Surrogate-model predictions (not simulated directly)

## amorphous Al2O3–crystalline Ti3HfC4 interface
ML-r²SCAN results
remark: a learned potential made the glass; this method failed a lab check
effective work function: 4.7 eV

## InAs/Al0.25Ga0.75As0.0625Sb0.9375 interface grown on GaSb(110)
ML-HSE06 + spin-orbit coupling results
remark: this method failed a lab check
VBM of InAs relative to Al0.25Ga0.75As0.0625Sb0.9375: -0.5 eV

## BiAl2Se4 (space group P4/nnc), P at the Se position
ML-r2SCAN+rVV10 with HSE06 band edges results
remark: further charges may be stable
(0/−1) acceptor level above the valence band: 0.8 eV

## amorphous Se0.75Ge0.14As0.11
ML-r2SCAN+D3 results
remark: a learned potential made the glass
estimated gap without tail states: 1.7 eV

## CaPb3 on top of diamond (110)
ML-r2SCAN with HSE06 band edges results
remark: this method failed a lab check
n-type SBH: 4.0 eV

## SrCa4Rh (space group Immm)
ML-r²SCAN results
bulk modulus B: 20 GPa

## LiAg2VO4 (space group P21/c), (11-3) surface, from the bulk band edges
ML-HSE results
ionization potential (IP): 6.6 eV

## a-SiO2/a-HfO2 heterostructure with a ternary oxide interlayer of 75 cation% Dy and 25 cation% Rb
ML-r²SCAN results
remark: a learned potential made the glass; this method failed a lab check; the HfO2 is largely crystalline
gate threshold voltage shift: -0.80 V

## TiB on top of Ga2AsSb (110)
ML-r²SCAN results
interfacial energy σ: 1.3 J/m^2

## CaTaAsO6 (space group Pna2_1)
ML-r²SCAN results
estimated bandgap energy: 3.4 eV

## ordered Cs0.5K1.5S (space group P-4m2)
ML-r2SCAN and r2SCAN+rVV10 results
static dielectric constant: 6.5

## tetragonal NiSi3P4 (102) deposited on monoclinic Te2O5 (001)
ML-r2SCAN+rVV10 results
remark: this method failed a lab check
work of interfacial separation: 1.6 J/m^2